These calculated values have been blurred a little, so none is exact.

In the case of the V_N–O_N center in orthorhombic Si₂N₂O (#36) (remark: v_N can rearrange into a lower defect), the Eb for O_N× + V_N′ → (O_N-V_N)′ (> 0 is attractive) from approximate HSE06 hybrid DFT is 1.47 eV.
If you need the Eb for Ge_Ga• + Oᵢ× → (Ge_Ga-Oᵢ)• (> 0 is attractive) for the Oᵢ–Ge_Ga center in β-Ga₂O₃ (#12), approximate r2SCAN meta-GGA gives about 0.27 eV.
In the approximate HSE06 hybrid DFT description of the Hᵢ–Sc_Ga center in GaN, the Eb for p-type limit, EF = Ev (> 0 is attractive) is 0.64 eV.
For Mg on Zn's site next to interstitial H in wurtzite ZnO (P63mc), the Eb for Mg_Zn× + Hᵢ• → (Mg_Zn-Hᵢ)• (> 0 is attractive) at the approximate PBE0 level of theory is 0.0 eV.
Density functional theory with approximate HSE06 hybrid DFT puts the Eb for p-type limit, EF = Ev (> 0 is attractive) for the Mg_Si–F_C center in 4H-SiC at 2.1 eV.
For the Eb for V_N′ + Hᵢ′ → (V_N-Hᵢ)′′ (> 0 is attractive) for the Hᵢ–V_N center in sinoite (Si₂N₂O) (remark: v_N–H_i can rearrange into a lower defect; v_N can rearrange into a lower defect), the approximate r2SCAN meta-GGA value is 0.32 eV.
The value we adopt for the approximate PBE0 Eb for Mo_In•• + Zr_In• → (Mo_In-Zr_In)••• (> 0 is attractive) of the Zr_In–Mo_In center in bixbyite In₂O₃ is -0.49 eV.
The value we adopt for the approximate HSE06 hybrid DFT Eb for Fermi level at the host's own trapped hole's level (> 0 is attractive) of La on Hf's site next to Zr on Hf's site in HfO2 (Pca21) (remark: the host may rearrange around La_Hf–Zr_Hf(+2); the host may rearrange around La_Hf(+2)) is about 0.06 eV.
System: the Si_Ga–O_As center in GaAs; functional: approximate HSE06 hybrid DFT; Eb for p-type limit, EF = Ev (> 0 is attractive): about 0.18 eV.
Approximate HSE06 hybrid DFT predicts the Eb for p-type limit, EF = Ev (> 0 is attractive) for the Hᵢ–N_O center in α-SnO to be about 0.81 eV.
For a system consisting of the Hf_Si–B_Si center in α-quartz SiO₂ (#154), the approximate r2SCAN meta-GGA Eb for B_Si′ + Hf_Si× → (B_Si-Hf_Si)′ (> 0 is attractive) is 0.3 eV.
Evaluating the Eb for n-type limit, EF = Ec (> 0 is attractive) for the V_Y–Hf_Y center in cubic Y₂O₃ (#206) with approximate HSE06 hybrid DFT gives about 0.18 eV.
Approximate PBE0 puts the Eb for C_O′′ + V_O•• → (C_O-V_O)× (> 0 is attractive) for the V_O–C_O center in ferroelectric orthorhombic HfO₂ at about 2.05 eV.
The predicted Eb for n-type limit, EF = Ec (> 0 is attractive) for the V_Be–V_Be center in wurtzite BeO (#186) (remark: v_Be–v_Be(-4) may not be converged; v_Be–v_Be can rearrange into a lower defect), using approximate HSE06 hybrid DFT, is -2.04 eV.
Here the Eb for N_O′ + Zr_Ga• → (N_O-Zr_Ga)× (> 0 is attractive) for the Zr_Ga–N_O center in beta-Ga₂O₃ is given by approximate HSE06 hybrid DFT as about 0.3 eV.
